amorphous Si80Ba13B7 oxide was studied in ML-r2SCAN with HSE06's shift (remark: a learned potential made the glass; this method failed a lab check), where its estimated Tauc band gap equals 6.7 eV.

A dilute Ni solute in Ca in I41/amd was studied in ML-r2SCAN, where its solution energy E_sol (elemental solute reference) equals 0.6 eV.